Surrogate-model predictions

According to surrogate r2SCAN, migration of the Se interstitial in polar orthorhombic HfO₂ in Pca2₁ (q = 0) has a migration barrier of 0.99 eV.